Surrogate-model predictions

estimated r2SCAN+rVV10 gives cubic TmAu(110) on top of rhombohedral cadmium chloride (0001) (remark: this method failed a lab check: work of separation) a work of separation of 0.82 J/m².